{"formula": "MnP2", "sg": "Pna21", "xc": "ML-r2SCAN meta-GGA", "high-frequency dielectric constant ε∞ (r2SCAN)": 21.1}
{"formula": "Sn6TiF16", "sg": "C2/c", "xc": "ML-r²SCAN and r²SCAN+rVV10", "high-frequency dielectric constant": 3.28}